These calculated values have been blurred a little, so none is exact

o-HfO2 in Pca21, Sr–F defect pair (Sr_Hf–F_O); approximate DFT-HSE06; binding energy (positive if they attract) (between neutral defects): 5.02 eV
4H-SiC in P63mc, B on C's site next to F on C's site; approximate DFT-HSE06; binding energy (positive if they attract) (B_C(-1) + F_C(+1) → B_C–F_C(0)): 0.93 eV